Surrogate-model predictions

ML-r²SCAN+rVV10 predicts that Pm-3m TiIr₃(110) on a P-62m TaN(10-11) substrate has a work of separation of 4 J/m².
ML-r²SCAN+rVV10 predicts that Pnma BiCuS2(001) on I4/mmm Bi2O2Se(101) has a work of separation of 0.5 J/m².
ML-r²SCAN+rVV10 gives R-3 Pd₂₀Te₇(01-12) on a Fm-3m YP(100) substrate a work of separation of 1.73 J/m².
ML-r²SCAN+rVV10 gives Fm-3m HoTe(100) on an Im-3m K(100) substrate a work of separation of 0.41 J/m².